At the ML-r²SCAN level, cubic Ca3 Mg8 Zr1 (P-43m) shows a predicted band-gap energy of 0.00 eV.